Compound, Space group, Case, Theory, Remark, Result
SiOSe, "C2, monoclinic", -, ML-r2SCAN+rVV10, -, K0 21 GPa
HgCd4Te5, R3m, (01-11) surface, ML-r²SCAN, -, surface energy σ 0.3 J m⁻²
ZrN (100) contact to WSe2 monolayer, -, -, ML-r2SCAN+rVV10 with HSE06 band edges, this method failed a lab check, electron Schottky barrier 0.3 eV
K2TiP2, "Ibam, orthorhombic", for T = 300 K, ML-r2SCAN+rVV10, -, lattice thermal conductivity κl in the absence of isotopic disorder 2.4 W m⁻¹ K⁻¹
Sc2S, P3121, -, ML-r²SCAN, -, K0 84 GPa
CuPd (110) on MgSiN2 (100) (β-NaFeO2 structure), -, -, ML-r2SCAN+rVV10 with HSE06 band edges, -, electron Schottky barrier 3.5 eV
Ag7AlF12, R-3, -, ML-HSE, -, estimated band gap 0.0 eV
TmRuAl, "Pnma, orthorhombic", -, ML-r²SCAN, -, G 39 GPa
Ni16Pt15AuGe7C24B, "P1, triclinic", -, ML-r²SCAN, -, estimated band gap 0.0 eV
LiAgPdF5, C2/c, -, ML-r2SCAN+rVV10, -, K0 50 GPa
Tb3La2Mg3, "Immm, orthorhombic", -, ML-r²SCAN, 4f levels left out, estimated band gap 0.0 eV
Mg2Pd4AuBi, "R-3m, rhombohedral", -, ML-HSE, -, estimated band gap 0.0 eV
V in Rh at 400 K, -, -, ML-r²SCAN, -, Gibbs free energy of grain boundary segregation -0.1 eV
YFe4Cu6Te6Se10, "C2, monoclinic", -, ML-r²SCAN, -, formation energy from the elements -0.3 eV atom⁻¹
SrZrNi2As2, "P63/mmc, hexagonal", -, ML-r2SCAN+rVV10, -, plasma energy ħω_p 3.1 eV
In0.375Ga0.625As/In0.5625Al0.4375As0.4375P0.5625 on In0.375Al0.625As(001), -, -, ML-HSE06 + SOC, this method failed a lab check, barrier height for electrons going from In0.375Ga0.625As to In0.5625Al0.4375As0.4375P0.5625 0.7 eV